Machine-learning estimates, not calculations

Within surrogate r²SCAN+rVV10, P213 CoSi(110) on Pm-3m Ni3Ge(110) is found to have a work per unit area to separate the interface into two free surfaces of 4.5 J/m².
Pm-3m ScAl3(100) on Cmcm TaB(010) was studied in surrogate r²SCAN+rVV10, where its work per unit area to separate the interface into two free surfaces equals 3.9 J/m².
a Mo2N(001) (I41/amd)/Cu3Ge(001) (Pmmn) junction was studied in surrogate r²SCAN+rVV10, where its work per unit area to separate the interface into two free surfaces equals 2.6 J/m².
Within surrogate r²SCAN+rVV10, a Li2O(111) (Fm-3m)/MgB9N(0001) (R-3m) junction is found to have a work per unit area to separate the interface into two free surfaces of 0.8 J/m².
Within surrogate r²SCAN+rVV10, Pmmn Cu3Sn(001) on I41/amd Mo2N(100) is found to have a work per unit area to separate the interface into two free surfaces of 2.4 J/m².
Within surrogate r²SCAN+rVV10, an AlInAs2(112) (P-4m2) [zincblende (110)]/AlAs(100) (F-43m) junction is found to have a work per unit area to separate the interface into two free surfaces of 1.2 J/m².
Within surrogate r²SCAN+rVV10, Pm-3m MgAu(111) on P4/nmm BiOI(001) (remark: this method failed a lab check: work of separation) is found to have a work per unit area to separate the interface into two free surfaces of 0.5 J/m².
a Ti(10-10) (P63/mmc)/HfRu(110) (Pm-3m) junction was studied in surrogate r²SCAN+rVV10, where its work per unit area to separate the interface into two free surfaces equals 4.4 J/m².
Within surrogate r²SCAN+rVV10, Fd-3m Lu2Ti2O7(110) on Fm-3m PbS(110) is found to have a work per unit area to separate the interface into two free surfaces of 0.6 J/m².
an YNi2(111) (Fd-3m)/Tc(0001) (P63/mmc) junction was studied in surrogate r²SCAN+rVV10, where its work per unit area to separate the interface into two free surfaces equals 3.6 J/m².
Within surrogate r²SCAN+rVV10, a Pt3Sn(111)/VN(110) (rock salt type) stack (remark: this method has passed no lab check, and failed one on pairs that react) is found to have a reversible work per unit area to separate the interface into two free surfaces of 2.8 J/m².
Within surrogate r²SCAN+rVV10, I4/m Ti4O5(100) on C2/m Ni3Sn4(20-1) is found to have a work per unit area to separate the interface into two free surfaces of 2.3 J/m².